# Values estimated by a neural network for possibly hypothetical materials (not calculations)

ML-r²SCAN+rVV10 gives LiTlSnS2 in C2/m a formation energy from the elements of -0.75 eV/atom.